## TiMnBa2O6 (Fm-3m, cubic)
ML-r²SCAN+U results
effective mass (holes): 2.0 m₀

## ThScTa6GeN5 (C2/m), (31-1) surface
ML-r2SCAN meta-GGA results
S adsorption energy (r2SCAN): -3.1 eV